Surrogate-model predictions

When B on In's site next to a vacancy of P in zinc-blende InP [F-43m] is calculated with ML-HSE06 hybrid DFT (remark: shallow levels aren't counted), the transition level (+/3+) below E_c is 0.98 eV. We ran ML-estimated HSE06 hybrid DFT on Sn on Si's site next to a vacancy of Si in α-quartz SiO2 [P3221] (remark: shallow levels aren't counted) and found that its transition level (4−/2−) below E_c is 2.06 eV.